- BeHg2Te3 (space group #15): ML-r²SCAN F_vib including zero-point energy at 100 K 14.0 meV/atom
- ordered Zn0.5Mg0.5S (space group #31): ML-r²SCAN F_vib including zero-point energy at 100 K 39.7 meV/atom
- Mn2GeAs2O9 (space group #14): ML-r²SCAN F_vib including zero-point energy at 100 K 72.2 meV/atom
- NaCa7In16Bi16 (space group #61): ML-r2SCAN+rVV10 F_vib including zero-point energy at 100 K 4.7 meV/atom
- AgGa5Se4S4 (space group P-1): ML-r2SCAN+rVV10 F_vib including zero-point energy at 100 K 29.5 meV/atom
- Cd(OH)F (space group #62): ML-r²SCAN F_vib including zero-point energy at 100 K 111.7 meV/atom
- Li2CN2 (space group #139): ML-r²SCAN F_vib including zero-point energy at 100 K 104.8 meV/atom
- SrV2O6 (space group #162): ML-r²SCAN F_vib including zero-point energy at 100 K 67.1 meV/atom
- BaLa2MnO5 (space group #140): ML-r²SCAN F_vib including zero-point energy at 100 K 41.9 meV/atom
- Cs6MnSe4 (space group #186): ML-r2SCAN+rVV10 F_vib including zero-point energy at 100 K 1.7 meV/atom
- Mn3Pd2 (space group #10): ML-r²SCAN F_vib including zero-point energy at 100 K 25.8 meV/atom
- CsCa2(N3)5 (space group #13): ML-r²SCAN F_vib including zero-point energy at 100 K 102.2 meV/atom
- FeBaO4 (space group #109): ML-r2SCAN+U F_vib including zero-point energy at 100 K 57.2 meV/atom
- AgTa2F12 (space group #2): ML-r2SCAN+rVV10 F_vib including zero-point energy at 100 K 48.7 meV/atom
- KLiPtSe3 (space group #15): ML-r2SCAN+rVV10 F_vib including zero-point energy at 100 K 24.7 meV/atom
- MgIn2CrH6 (space group #225): ML-r2SCAN+U F_vib including zero-point energy at 100 K 126.6 meV/atom
- CuMgAs4O12 (space group #15): ML-r²SCAN F_vib including zero-point energy at 100 K 77.3 meV/atom
- HfTa(VO4)3 (space group #161): ML-r²SCAN F_vib including zero-point energy at 100 K 70.0 meV/atom
- Rb7Eu3PF21 (space group #43): ML-r²SCAN F_vib including zero-point energy at 100 K 37.4 meV/atom
- HoZnSbO (space group P4/nmm): ML-r²SCAN F_vib including zero-point energy at 100 K 29.1 meV/atom
- TaP2O6 (space group #38): ML-r2SCAN+U F_vib including zero-point energy at 100 K 87.1 meV/atom
- Sb6Te2SO18 (space group #66): ML-r2SCAN+rVV10 F_vib including zero-point energy at 100 K 69.1 meV/atom
- Ca2MnPtO6 (space group #14): ML-r²SCAN F_vib including zero-point energy at 100 K 63.4 meV/atom
- K3Bi2(PO4)3 (space group #15): ML-r²SCAN F_vib including zero-point energy at 100 K 72.7 meV/atom